Figure 3. Structure of FeMg2, whose ML-estimated characteristic Debye temperature is 400 K.
Figure 3. Structure of Pb0.86Sn0.14Se0.9Te0.1, whose ML-estimated characteristic Debye temperature is 192 K.